ML-r2SCAN meta-GGA gives CoVTi2 (space group P4/mmm, #123) an elastic shear modulus of 67 GPa.
ML-r2SCAN+rVV10 predicts that Pa3LaNa4Se7S4 (space group R3m, #160) has an elastic shear modulus of 16.9 GPa.